Estimates, from a fitted model

# ML-estimated formation enthalpy [eV/at.]; ML-estimated bulk modulus [gigapascals]
Zn4Cu3Sb3Se7 -0.44 53
InGaSbP -0.28 65
CoMo2 0.01 270
NiPd3 -0.04 190
Ge3In4O12 -1.95 150
Dy5Sb3 -1.11 69
Cu8GeO6 (P63cm) -0.81 100
RbAg3Ru3Au4F28 -1.55 27
Cs4Be3O5 -2.25 39
Ho2B5Cl21 -1.56 11
RbBrO2F2 -1.16 15
SrMg(CO3)2 -2.43 80
monoclinic SrAl4S7 (C2/c) -1.59 42
C2O -0.15 13
Nd6W8O33 -2.80 80
Sc2SeO2 -3.31 130